Rough figures, taken from calculations and perturbed at random.

For the dopant segregation energy referenced to the bulk of a-Ti0.50Si0.50/Si contact sample #8 with Si-site S in the film (site #13, neighbors 6 × Ti, 1 × Si), approximate HSE06 + SOC yields -2.60 eV.
We consider an interfacial Si impurity occupying the Al, Ga or In site in the In0.5Al0.5P-on-In0.5Ga0.5P(001) heterostructure (0.78·10¹⁴ at./cm²), for which the approximate r2SCAN impurity segregation energy (interface minus bulk In0.5Ga0.5P) is about 0.13 eV.
For the E_bind (> 0 is attractive) for (Ge_Zr-Sr_Zr)′′′′ from Ge_Zr′′ + Sr_Zr′′ for Ge on Zr's site next to Sr on Zr's site in monoclinic ZrO2 (P21/c), the approximate PBE0 value is -0.13 eV.
In the case of the Sc_Zr–Ta_Zr pair in monoclinic O2Zr, the E(0/1-) - E_VBM from approximate r2SCAN is 3.30 eV.
The predicted electron injection barrier shift for Sn substituting for Si in the film (site 10, 4 Ti and 3 Si neighbors) of the amorphous Ti0.50Si0.50/Si contact (wide sample 10), using approximate r2SCAN (Ansatz, unrelaxed, spin orbit: False), is 0.11 eV.
The value we adopt for the approximate r2SCAN diffusional activation energy of the zirconium–vacancy pair moving on the tungsten sublattice in bcc W is about 5.54 eV.
